These notes report only estimates from a machine-learned model of what the named methods would give, not calculations or measurements. Some random noise has been added.

If surrogate r²SCAN is used for the FeB4/Si(110) heterointerface hosting the C_Si substitutional defect (remark: an idealized interface), the resulting bulk-to-interface segregation energy is about -1.02 eV.
Surrogate r²SCAN | a single nitrogen atom replacing Si placed at the Yb-on-Si(001) interface (remark: an idealized interface) | segregation energy | -2.91 eV
The entry for magnesium occupying one Si site in the interfacial region of Ti/Si(001) (remark: an idealized interface) records the surrogate r²SCAN dopant segregation energy as -3.0 eV.
At the surrogate r²SCAN level, the best-site segregation energy for cobalt at an interstitial site at the SiGe(110) face beneath a layer of YGe (CrB type) (remark: an idealized interface) is -1.9 eV.
According to surrogate r²SCAN, the solute segregation energy (energy with the dopant at its preferred interface site less that with it in the semiconductor) for the P_Ge substitutional defect in the interfacial region of HfSi2 (C49)/Ge(110) (remark: an idealized interface) equals -1.6 eV.
The surrogate r²SCAN prediction for the segregation energy per dopant atom of an interstitial boron atom at the interface of Ta2Si on Si(001) (remark: an idealized interface) is about -3.71 eV.
With the surrogate r²SCAN functional, the segregation energy (minimum dopant energy over interface sites minus its energy within the semiconductor) for a single gold interstitial at the interface of CoSi (FeSi type) on Si(110) (remark: an idealized interface) works out to -2.7 eV.
The surrogate r²SCAN prediction for the best-site segregation energy (interface minus semiconductor interior) of substitutional antimony at the interface of amorphous La0.6Sc0.4O1.5 on SiGe(001) (remark: an idealized interface; a learned potential made the glass) is -0.2 eV.
